Estimates for ideal, clean interfaces

cubic Pd3Sn(111) on tetragonal Ta2Ni(110) by ML-predicted r2SCAN+rVV10 => work of separation per unit area 4.33 J m⁻²
orthorhombic NiB(110) on rhombohedral KDyS2(10-14) by ML-predicted r2SCAN+rVV10 (remark: this method failed a lab check: work of separation) => work of separation per unit area 1.44 J m⁻²